Task: estimate the ML-r2SCAN+rVV10 result for amorphous Si76Y17Bi7 oxide (remark: a learned potential made the glass).
Answer: modulus of elasticity in tension 67 GPa

Q: What does ML-r2SCAN+rVV10 give for Pb2ZnO2Br2 (C2/m)?
A: The m_e* is 0.44 m_0.

Task: estimate the ML-r2SCAN result for ZrVSi on AlGaN2(000-1).
Answer: interfacial energy γ 0.38 J/m^2

Task: estimate the ML-OFR2 result for ordered Nb3Sn0.75Ge0.25 (Pmmm).
Answer: ΔH_f -0.23 eV per atom

Task: estimate the ML-r2SCAN result for an isolated Y impurity in Ru (P63/mmc).
Answer: ΔH_sol (elemental solute reference) 1.63 eV

Q: What does an ML model of a dielectric-dependent hybrid+SOC give for β-Al0.75In0.5Ga0.75O3/β-Al0.25In0.5Ga1.25O3 on β-Al1.5In0.5O3(001) (remark: this method failed a lab check)?
A: The conduction band lineup (β-Al0.25In0.5Ga1.25O3 measured from β-Al0.75In0.5Ga0.75O3) is -0.22 eV.

Q: What does ML-r2SCAN give for amorphous Fe85Si12P3 (remark: a learned potential made the glass)?
A: The energy of formation from the elements is -0.02 eV per atom.

Q: What does ML-r2SCAN+rVV10 give for the interface between Be(0001) and HfSi(210) (FeB structure) (remark: this method failed a lab check)?
A: The work of separation (WoS) is 2.68 J/m^2.

Q: What does ML-r2SCAN+rVV10 give for ZnSb2O4 (P21/c) (at 300 K)?
A: The lattice thermal conductivity κ_pure of isotopically pure material is 2.20 W/(m K).

Q: What does ML-r2SCAN give for amorphous Te88Ti12 oxide (remark: a learned potential made the glass)?
A: The predicted E_gap (incl. tail states) is 2.28 eV.

Q: What does ML-r2SCAN give for amorphous SiO2/HfO2 with an oxide layer of Pm, at 10.9×10¹⁴ cations/cm² (remark: a learned potential made the glass; this method failed a lab check; the HfO2 is largely crystalline)?
A: The gate threshold voltage shift is -0.546 V.

Task: estimate the ML-r2SCAN result for C6H8N4 (Pna21).
Answer: ion-clamped dielectric constant (r²SCAN) 2.77

Q: What does ML-HSE06+SOC give for InAsP (93.75% P)/InPSb (43.75% Sb), coherently strained to (001)-oriented CdSe (remark: this method failed a lab check)?
A: The conduction band lineup (InP0.5625Sb0.4375 measured from InAs0.0625P0.9375) is 0.05 eV.

Task: estimate the ML-HSE06+SOC result for InAs/In0.4375Al0.5625As0.1875Sb0.8125, coherently strained to (001)-oriented InAs (remark: this method failed a lab check).
Answer: conduction band lineup (In0.4375Al0.5625As0.1875Sb0.8125 measured from InAs) 1.22 eV

Task: estimate the ML-r2SCAN result for LaTeF (P4/nmm).
Answer: modulus of rigidity (G) 36.4 GPa

Task: estimate the ML-r2SCAN result for a (01-13) slab of MgBe2As2 (P-3m1).
Answer: DFT-r2SCAN adsorption energy of atomic hydrogen 0.84 eV

Q: What does ML-r2SCAN give for ZnVTeO6 (C2/c)?
A: The hole mass is 7.8 m_0.

Task: estimate the ML-r2SCAN+rVV10 result for stannite-type Ag2ZnSnS4(001) with a tetragonal Ga2AsP(100) [zincblende (110)] overlayer (remark: this method failed a lab check).
Answer: work of interfacial separation 0.52 J/m^2

Q: What does ML-r2SCAN+rVV10 give for Ca(111) on TaN(10−10) (tungsten carbide structure) (remark: this method failed a lab check)?
A: The work of separation (WoS) is 2.07 J/m^2.

Task: estimate the ML-r2SCAN+rVV10 result for TaTiSnO6 (Cmmm).
Answer: incompressibility 231 GPa

Task: estimate the ML-r2SCAN result for amorphous Zn55Ga31W14 oxide (remark: a learned potential made the glass).
Answer: ε(0) 12.8

Task: estimate the ML-r2SCAN result for a (1 1 -2) slab of Zr2TiO6 (C2/c).
Answer: IP 7.28 eV

Q: What does ML-r2SCAN give for a-SiO2/a-HfO2 (oxide layer: 75% Y + 25% Dy) (remark: a learned potential made the glass; this method failed a lab check; the HfO2 is largely crystalline)?
A: The gate threshold voltage shift is -0.390 V.

Task: estimate the ML-HSE06+SOC result for AlAs/AlGaAs (50% Al), coherently strained to (001)-oriented Al0.4375Ga0.5625As (remark: this method failed a lab check).
Answer: conduction band lineup (Al0.5Ga0.5As measured from AlAs) 0.27 eV

Task: estimate the ML-r2SCAN result for the TaNi3–InAs(110) interface.
Answer: interfacial energy γ 1.05 J/m^2

Task: estimate the ML-r2SCAN+rVV10 with HSE06 band edges result for R-3m Ca2AsI(10-14) on Fm-3m K2PtCl6(110).
Answer: valence band lineup (Ca2AsI measured from K2PtCl6) 2.23 eV

Task: estimate the ML-r2SCAN+D3 result for glassy As22Ga33Se45 (remark: a learned potential made the glass).
Answer: form. energy -0.42 eV per atom

Task: estimate the ML-r2SCAN on a learned potential's paths result for Sn migration by the vacancy mechanism in BaMg3Sn2 (C2/m) (path: the easiest).
Answer: diffusion energy barrier 1.25 eV

Task: estimate the ML-r2SCAN+rVV10 with HSE06 band edges result for AgMg(110) on YOF(0001) (rhombohedral oxyfluoride structure).
Answer: Schottky barrier Φ_n 1.96 eV

Task: estimate the ML-r2SCAN result for a (0 1 1) slab of Ca2YAg (Imma).
Answer: electron work function 2.81 eV

Q: What does ML-r2SCAN give for a (0 1 0) slab of Ru23NiPt8 (Amm2)?
A: The surface energy per unit area is 2.46 J/m^2.

Task: estimate the ML-r2SCAN+rVV10 result for rhombohedral KPrS2(10-14) with a rhombohedral MgPdF6(01-12) overlayer (remark: this method failed a lab check).
Answer: work of interfacial separation 0.84 J/m^2